Task: estimate the ML-r²SCAN result for monoclinic As5 Bi2 Mn1 Zn3 [No. 6].
Answer: estimated band gap 0.0 eV

Q: What does ML-HSEsol give for GaAlSe3 [C2/m]?
A: The electronic permittivity is 6.1.

Task: estimate the ML-HSE06 result for the (0001) facet of rhombohedral In1 O3 Y1 [No. 148] (from the bulk band edges).
Answer: ionization energy 6.7 eV

Q: What does ML-r²SCAN give for TiSe on BeTe(110)?
A: The interface energy is 0.5 J/m².